Within ML-DFT (r2SCAN), Rh6ScSb2 (P-62m) is found to have a 13 component of the elastic stiffness tensor in Voigt notation of 152 GPa.
Within ML-DFT (r2SCAN), Sc₂RuGaC (P4/mmm) is found to have a 13 component of the elastic stiffness tensor in Voigt notation of 74 GPa.
Within ML-DFT (r2SCAN), K₂SiZn₂ (P3̄m1) is found to have a 13 component of the elastic stiffness tensor in Voigt notation of 2 GPa.
Zn7Rh (Immm) was studied in ML-DFT (r2SCAN), where its 13 component of the elastic stiffness tensor in Voigt notation equals 89 GPa.
Within ML-DFT (r2SCAN), InSnGe₂Pt₁₀ (P1) is found to have a 13 component of the elastic stiffness tensor in Voigt notation of 165 GPa.
Sc4Ag2ZnMg (R-3m) was studied in ML-DFT (r2SCAN), where its 13 component of the elastic stiffness tensor in Voigt notation equals 39 GPa.
Within ML-DFT (r2SCAN), Hf5TiMg6 (C2/m) is found to have a 13 component of the elastic stiffness tensor in Voigt notation of 39 GPa.
Rh₃In₂Ga (Cmmm) was studied in ML-DFT (r2SCAN), where its 13 component of the elastic stiffness tensor in Voigt notation equals 158 GPa.
SmIrZr₂ (Immm) was studied in ML-DFT (r2SCAN), where its 13 component of the elastic stiffness tensor in Voigt notation equals 72 GPa.
MgAu₂Zn (R3̄m) was studied in ML-DFT (r2SCAN), where its 13 component of the elastic stiffness tensor in Voigt notation equals 69 GPa.
NiRuP (P6̄2m) was studied in ML-DFT (r2SCAN), where its 13 component of the elastic stiffness tensor in Voigt notation equals 190 GPa.
Within ML-DFT (r2SCAN), Mg₆Ga₁₅Sn₄B₅₀ (C2/m) is found to have a 13 component of the elastic stiffness tensor in Voigt notation of 31 GPa.
Sr₂Ca₇ (P6̄2m) was studied in ML-DFT (r2SCAN), where its 13 component of the elastic stiffness tensor in Voigt notation equals 9 GPa.
Within ML-r2SCAN+U, BaSrMo₂O₈ (Pnma) is found to have a 13 component of the elastic stiffness tensor in Voigt notation of 34 GPa.
Mg2Al2GaIr3 (Cmmm) was studied in ML-DFT (r2SCAN), where its 13 component of the elastic stiffness tensor in Voigt notation equals 100 GPa.
Within ML-r2SCAN+rVV10, C₄H₁₂BrP (P1) is found to have a 13 component of the elastic stiffness tensor in Voigt notation of 7 GPa.
La4ScAg5 (Pm) was studied in ML-DFT (r2SCAN), where its 13 component of the elastic stiffness tensor in Voigt notation equals 45 GPa.
phosphorus trichloride (Pnma) was studied in ML-r2SCAN+rVV10, where its 13 component of the elastic stiffness tensor in Voigt notation equals 3 GPa.
Within ML-DFT (r2SCAN), BaSrSc₈Os₆Sb₂ (P4mm) is found to have a 13 component of the elastic stiffness tensor in Voigt notation of 39 GPa.
Within ML-DFT (r2SCAN), Zn₃RhIn₃Sn₂ (P6̄2m) is found to have a 13 component of the elastic stiffness tensor in Voigt notation of 56 GPa.
Sr2CaAg2Ga7 (R-3m) was studied in ML-DFT (r2SCAN), where its 13 component of the elastic stiffness tensor in Voigt notation equals 38 GPa.
K₂SrP₂O₇ (C2/c) was studied in ML-DFT (r2SCAN), where its 13 component of the elastic stiffness tensor in Voigt notation equals 30 GPa.
Mg₈NiIn₂ (I4/mmm) was studied in ML-DFT (r2SCAN), where its 13 component of the elastic stiffness tensor in Voigt notation equals 34 GPa.
Sc2MgAu (Amm2) was studied in ML-DFT (r2SCAN), where its 13 component of the elastic stiffness tensor in Voigt notation equals 52 GPa.